Surrogate-model predictions

{"compound": "polar orthorhombic HfO2", "space_group": "Pca21", "system": "complex formed by calcium on the hafnium site and calcium on the hafnium site (Ca_Hf–Ca_Hf)", "method": "estimated HSE06", "remark": "shallow levels aren't counted", "E(-4/-2) - E_VBM [eV]": 1.77}
{"compound": "alpha-Al2O3", "space_group": "R-3c", "system": "C on Al's site next to Sn on Al's site", "method": "surrogate HSE06", "remark": "shallow levels aren't counted", "E(-4/-3) - E_VBM [eV]": 6.58}